Estimates, from a fitted model

# ML-estimated shear modulus [GPa]; ML-estimated thermal conductivity [W/(m K)]; ML-estimated bulk modulus [GPa]
Ti3Si0.29Ge0.71C2: 130 33 178
Mg2C: 90 20 98
calcium hafnium oxide Ca<sub>4</sub>Hf<sub>3</sub>O<sub>10</sub>: 90 2.9 149
intermetallic MnCo: 90 56 168
SbF<sub>5</sub> (No. 62): 14 2.4 14.2
rubidium ytterbium fluoride RbYbF<sub>4</sub>: 25 2.1 49.4
Ce0.98Bi0.02Co1.83As2: 60 4.5 91
Fe2O: 44 11 129
Sm<sub>2</sub>SrAs<sub>4</sub>Ga<sub>2</sub>O<sub>17</sub>: 45 2.3 101
P0.8W0.2: 100 16 148
CaCrGe<sub>3</sub>N<sub>3</sub>O<sub>4</sub>: 52 3.6 105
Si<sub>0.1858</sub>Ti<sub>0.6992</sub>Cr<sub>0.112</sub>O<sub>0.0018</sub>: 79 8 138
GaBIr: 90 17 214
titanium zinc platinum antimonide TiZnPt<sub>2</sub>Sb<sub>2</sub>: 46 3.0 124
Cr<sub>2</sub>Sb<sub>4</sub>O<sub>11</sub>: 67 4.5 110
Fm-3m ZrO0.1403N0.7948: 130 35 219